According to ML-r2SCAN+rVV10 with HSE06 band edges, Bi$_2$Al$_4$O$_9$(100) with a CsF(100) overlayer has a valence offset (film less substrate) of -1.71 eV.

According to ML-DFT (r2SCAN), the (010) surface of CuAgF4 (P-1) (from the bulk band edges) has an ionization potential of 7.54 eV.

At the ML-r2SCAN+rVV10 level, Sr8Mg16NpMn6Bi (P42/n) shows a plasma frequency of 1.87 eV.

According to ML-DFT (r2SCAN), ZnAl$_2$B$_{28}$ (P$\bar{4}$2m) (remark: without LO-TO splitting) has a top optical phonon of 1082 cm⁻¹.

At the ML-DFT (r2SCAN) level, the (011) surface of Sr$_4$Cu$_2$O$_7$ (P2$_1$/c) (from the bulk band edges) shows an ionization potential of 4.51 eV.

According to ML-r2SCAN and r2SCAN+rVV10, BaGa$_2$Te$_4$ (P4/nbm) has a static permittivity of 11.0.

At the ML-DFT (r2SCAN) level, the (010) surface of NaY$_2$CuSe$_4$ (Cmcm) shows an ionization potential of 3.75 eV.

According to ML-DFT (r2SCAN), CeCrCoB$_6$ (Imm2) has a plasma frequency of 1.69 eV.